Q: What does ML-r²SCAN+rVV10 give for the interface between cadmium(0001) and N-terminated tantalum nitride (0001) (tungsten carbide structure) (remark: this method failed a lab check)?
A: The contact angle is 1 degrees.